Rough figures, taken from calculations and perturbed at random.

Density functional theory with approximate DFT (r2SCAN) puts the segregation energy (from the interior of Si) for the Si0.5Ge0.5/Si(110) interface containing Cl interstitials (1.19×10¹⁴ cm⁻²) (remark: the alloy is an ordered stand-in) at about -0.2 eV.
In this work, the electron barrier from the first layer into the second for the In0.4375Al0.4375Ga0.125P0.625Sb0.375–In0.125Al0.875P0.5625Sb0.4375 heterointerface, coherently strained to (001)-oriented InP at the approximate HSE06 with spin–orbit coupling level is 0.01 eV.
Here the transition level above valence band (-1/-2) for the hydrogen-vacancy pair (H_i–V_Al) in wurtzite AlN (P63mc) is given by approximate DFT (r2SCAN) as about 1.67 eV.
For the transition level above valence band (+4/+3) of the nitrogen-germanium pair (N_O–Ge_Y) in cubic Y2O3 (Ia-3), approximate PBE0 yields about 1.68 eV.
In this work, the electron barrier from the first layer into the second for the InAs1−xPx (x = 0.5)–AlxGa1−xSb (x = 0.0625) heterointerface, coherently strained to (001)-oriented Al0.0625Ga0.9375Sb at the approximate HSE06 with spin–orbit coupling level is 0.59 eV.
Approximate PBE0 puts the binding energy (positive if they attract) (v_Al(-2) + v_O(+2) → v_Al–v_O(0)) for an oxygen–aluminum divacancy (V_O–V_Al) in alpha-Al2O3 (R-3c) (remark: v_Al can rearrange into a lower defect) at 3.2 eV.
If approximate hybrid DFT (HSE06) is used for As migration by the vacancy mechanism in SiC (P63mc, 4H, on Si's site, paired with a vacancy of Si, charge -2, unpaired electrons: 1), the resulting migration barrier (within the (0 0 1) plane) is 3.21 eV.
The value we adopt for the approximate HSE06 with spin–orbit coupling electron barrier from the first layer into the second of the InAs–InAs0.3125P0.4375Sb0.25 heterointerface, coherently strained to (001)-oriented InAs is 0.39 eV.
Using approximate r2SCAN+rVV10 with HSE06 band edges, we find that the hole barrier from the lower sheet into the upper for YOBr on HfS2 (remark: this method failed a lab check: barrier for holes) is about 0.56 eV.
According to approximate HSE06 with spin–orbit coupling, the hole barrier from the first layer into the second for the GaAs–Hg0.125Zn0.125Mg0.75S heterointerface, coherently strained to (110)-oriented GaAs equals 1.82 eV.
The table lists the approximate DFT (r2SCAN) valence band offset (Si0.5Ge0.5 less Si) for the Si0.5Ge0.5/Si(001) heterointerface (remark: the alloy is an ordered stand-in) as about 0.1 eV.
Result for 1L-MoxW1−xS2 (x = 0.5)/1L-MoSe2 (remark: this method failed a lab check: barrier for holes), approximate r2SCAN+rVV10 with HSE06 band edges level, hole barrier from the lower sheet into the upper: about 0.8 eV.
Result for the β-Al0.5In0.25Ga1.25O3–β-(AlxGa1−x)2O3 (x = 0.375) heterointerface, coherently strained to (001)-oriented β-Al0.5In0.25Ga1.25O3 (remark: this method failed a lab check: barrier for holes), approximate dielectric-dependent hybrid with spin–orbit coupling level, hole barrier from the first layer into the second: about -0.17 eV.
